Estimates from a network trained on simulations for real and hypothetical materials (not first-principles results):

[ML-r2SCAN with HSE06 band edges] TaV2 on Ge(001) (remark: this method failed a lab check): electron barrier = 0.55 eV
[ML-HSE06] delta-LiAlO₂, Li-on-O antisite (remark: further charges may be stable): transition level above valence band (+1/0) = 5.84 eV
[ML-r2SCAN] 48.8MgO-22Nb₂O₅-29.3SiO₂ glass (mol%) (remark: a learned potential made the glass): formation energy = -2.86 eV/atom
[ML-r2SCAN] (102)-oriented Ti₈PtAu₃ surface in P4/mmm: surface energy = 1.97 J/m²